Compound; Space group; Method; Elastic constant C11 [GPa]
yttrium bismuth sulfide (Y3BiS6); Cmc21; ML-r²SCAN; 114
yttrium nickel rhodium silicide (YNiRhSi2); I-4m2; ML-r²SCAN; 250
Ba3Al10GeO20; C2/m; ML-r²SCAN; 227
Sb4P2Se3; C2/m; ML-r²SCAN+rVV10; 62